Calculated results with some random noise added

Calculations on a pair made of a native N interstitial and an In substitutional on Ga in GaN (gallium nitride) with approximate HSE06 yield a (+/0) thermodynamic transition level above the valence band edge of 1.68 eV. With approximate HSE06, we obtain for a pair made of the O vacancy and a Hf substitutional on Al in alpha-alumina a (2+/+) thermodynamic transition level above the valence band edge of 3.45 eV. Calculations on a pair made of a H interstitial and a C substitutional on O in m-hafnium oxide with approximate HSE06 (remark: C_O–H_i(+5) may not be converged) yield an association energy (positive = bound) for C(O)^•••• + H(i)^• ⇌ (C(O)–H(i))^••••• of -0.49 eV. Calculations on Co diffusing interstitially in Ge (germanium) (1+ charge state, unpaired electrons: 2) with approximate HSE06 (remark: The search reached its limit of time before it had tried every likely hop, so a lower path is likelier than usual) yield a three-dimensional migration energy of 0.58 eV.